| Compound | Symmetry | Functional | Interband contribution to ε2 at 5 eV |
|---|---|---|---|
| AlRh4Ni4 | I4/mmm, tetragonal | ML-DFT-r2SCAN | 5.65 |